- AlP (space group P63mc), Sn on Al's site: ML-r2SCAN, against HSE06's band edges depth of the deepest CTL from the closest band edge 0.360 eV
- WTeO6 (space group Amm2), P on W's site: ML-r2SCAN, against HSE06's band edges depth of the deepest CTL from the closest band edge 1.40 eV
- Ag2Ga2SeS3 (space group C2), Bi on S's site: ML-r2SCAN, against HSE06's band edges depth of the deepest CTL from the closest band edge 0.80 eV
- CuMgAsO4 (space group No. 63), Au-on-Mg substitution: ML-r2SCAN, against HSE06's band edges depth of the deepest CTL from the closest band edge 0.99 eV
- Sm2MgPdO6 (space group P21/c), Ru on Mg's site: ML-r2SCAN, against HSE06's band edges (remark: 4f levels left out) depth of the deepest CTL from the closest band edge 1.47 eV
- KTlCS3 (space group Cc), B on C's site: ML-r2SCAN+rVV10, against HSE06's band edges depth of the deepest CTL from the closest band edge 0.75 eV
- B3 beryllium telluride, H interstitial defect: ML-r2SCAN, against HSE06's band edges depth of the deepest CTL from the closest band edge 0.86 eV
- SnS2 (stannic sulfide) (space group No. 122), Cl interstitial defect: ML-r2SCAN, against HSE06's band edges depth of the deepest CTL from the closest band edge 1.20 eV
- Ga7AlP8 (space group F-43m), Sb on Al's site: ML-r2SCAN, against HSE06's band edges depth of the deepest CTL from the closest band edge 0.80 eV
- SiSeS (space group No. 14), P interstitial defect: ML-r2SCAN+rVV10, against HSE06's band edges depth of the deepest CTL from the closest band edge 1.60 eV
- Sn3GeO5 (space group No. 4), Mg interstitial defect: ML-r2SCAN, against HSE06's band edges depth of the deepest CTL from the closest band edge 0.94 eV
- V2O5 (vanadia) (space group No. 12), Mo-on-vanadium substitution: ML-r2SCAN+rVV10, against HSE06's band edges depth of the deepest CTL from the closest band edge 0.69 eV